Machine-learning estimates, not calculations

tetragonal TiSb2(101) on a hexagonal Ti2InN(10-10) substrate by ML-predicted r2SCAN+rVV10 → interfacial work of separation 1.39 J m⁻²
Cu(111) on TiO2-ended BaTiO3(001) (cubic perovskite structure) by ML-predicted r2SCAN+rVV10 (remark: this method failed a lab check: a work of adhesion's change between two substrates) → interfacial work of separation 1.17 J m⁻²
cubic Xe(111) on a rhombohedral NaInS2(10-14) substrate by ML-predicted r2SCAN+rVV10 → interfacial work of separation 0.18 J m⁻²
In2O3(01−12) (corundum structure)/Na(110) interface by ML-predicted r2SCAN+rVV10 (remark: this method failed a lab check: a work of adhesion's change between two substrates) → interfacial work of separation 1.32 J m⁻²
monoclinic CaGa4O7(100) on a rhombohedral LaAlO3(10-11) substrate by ML-predicted r2SCAN+rVV10 → interfacial work of separation 2.1 J m⁻²
Mo2N(101) (anti-anatase structure)/Sr(001) interface by ML-predicted r2SCAN+rVV10 (remark: this method has passed no lab check, and failed one on pairs that react) → interfacial work of separation 2.37 J m⁻²
Pm-3m TlBr(110) on Pa-3 MgTe2(110) by ML-predicted r2SCAN+rVV10 → interfacial work of separation 0.59 J m⁻²
hexagonal SrAs(10-10) on a cubic NaBr(100) substrate by ML-predicted r2SCAN+rVV10 → interfacial work of separation 0.53 J m⁻²
fcc Cu(100) on a delafossite PtCoO2(01-12) substrate by ML-predicted r2SCAN+rVV10 → interfacial work of separation 2.45 J m⁻²
monoclinic V2O5(001) on a monoclinic Ga2O3(100) substrate by ML-predicted r2SCAN+rVV10 → interfacial work of separation 0.18 J m⁻²
orthorhombic PtGeSe(010) on a cubic TiPtGe(100) substrate by ML-predicted r2SCAN+rVV10 → interfacial work of separation 2.09 J m⁻²
tetragonal ZnCN2(110) on an orthorhombic Ba2ZnAs2(110) substrate by ML-predicted r2SCAN+rVV10 → interfacial work of separation 0.73 J m⁻²
tetragonal PbF4(001) on a rock-salt NiO(100) substrate by ML-predicted r2SCAN+rVV10 → interfacial work of separation 1.52 J m⁻²
P-3m1 Sb2Te(0001) on P6/mmm NbB2(10-11) by ML-predicted r2SCAN+rVV10 → interfacial work of separation 0.89 J m⁻²
trigonal Ta2C(0001) on a rhombohedral Ti5Al2C3(0001) substrate by ML-predicted r2SCAN+rVV10 → interfacial work of separation 5.43 J m⁻²
I4/mmm In(110) on P-3m1 Ho2O2Se(01-11) by ML-predicted r2SCAN+rVV10 (remark: this method failed a lab check: work of separation) → interfacial work of separation 0.71 J m⁻²